Approximate values: calculated results with some random noise added.

This section concerns the N-doped Mo Σ3(110) twist GB (interstitial site 1), whose average segregation energy per defect in approximate r2SCAN (Ansatz, on a learned potential's structure, mesh ang: 32) is -0.73 eV.
We consider Al on Ga's site next to Fe on Ga's site in beta-Ga2O3 (C2/m), for which the approximate r2SCAN meta-GGA charge-state transition level (0/-) referenced to the VBM is 2.6 eV.
We report the approximate PBE0 charge-state transition level (0/2-) referenced to the VBM for the F_O–Hᵢ pair in monoclinic hafnium oxide as about 6.11 eV.
[approximate r2SCAN meta-GGA] The activation barrier for 3D migration (upper bound) for interstitial Ni (Niᵢ) diffusion in wurtzite gallium nitride (P6₃mc, doubly positive, unpaired electrons: 2) is about 1.51 eV.
Within the approximate r2SCAN meta-GGA approximation, the metastable charge-state transition level (+/0) referenced to the VBM for the point defect P_Si in hafnium silicate (I4₁/amd) takes the value 5.4 eV.
The approximate r2SCAN (VASP, relaxed, spin orbit: False) result for the ΔΦ_Bn of In for Si in plane 2 (site 2, with 4 Si as neighbours) at a contact of amorphous Ti0.50Si0.50 on Si, sample 4 is about 0.25 eV.
The short answer is that the approximate r2SCAN meta-GGA lowest obtained energy ΔE_min at 4.34 Å defect spacing and charge 0, measured from the closest-pair configuration for F on O's site next to Sc on Hf's site in HfO2 (Pca21) is about 0.36 eV.
Applied to the O_As–V_Ga pair in zinc blende gallium arsenide, approximate r2SCAN meta-GGA gives the lowest obtained energy ΔE_min at 4.7 Å defect spacing and charge -2, measured from the closest-pair configuration as about 1.17 eV.
The approximate r2SCAN meta-GGA monovacancy formation energy for Ru migration by the vacancy mechanism in Pt (Fm-3m, fcc, on Pt's site, paired with a vacancy of Pt) (remark: The final single points moved r2SCAN's barrier by -0.27 eV, so it depends on the k-points, or on which electronic state a run finds) is about 0.4 eV.
The approximate HSE06 + spin-orbit coupling VBO (AlAs₀.₆₈₇₅P₀.₁₂₅Sb₀.₁₈₇₅ − Al₀.₂₅Ga₀.₇₅As₀.₈₁₂₅Sb₀.₁₈₇₅) for the junction between AlAs₀.₆₈₇₅P₀.₁₂₅Sb₀.₁₈₇₅ and Al₀.₂₅Ga₀.₇₅As₀.₈₁₂₅Sb₀.₁₈₇₅, pseudomorphic on GaAs(001) is -0.34 eV.
Within approximate r2SCAN meta-GGA, the monovacancy formation energy for V_W-mediated Ag_W diffusion in bcc tungsten (Im3̄m) comes to 3.5 eV.
Using approximate r2SCAN meta-GGA, we find that the dopant energy at the interface relative to that in bulk GaAs for B substituting for Ga or In at the In₀.₂₅Ga₀.₇₅As/GaAs(001) interface (0.78×10¹⁴ atoms/cm²) is about 0.01 eV.
